Tl4Cr3Ag2TeS8 [No. 1] / ML-r²SCAN / binding energy per atom relative to free atoms (SOC included): 3.21 eV atom⁻¹
CaHf3S2O4 [No. 141] / ML-r²SCAN+rVV10 / binding energy per atom relative to free atoms (SOC included): 6.77 eV atom⁻¹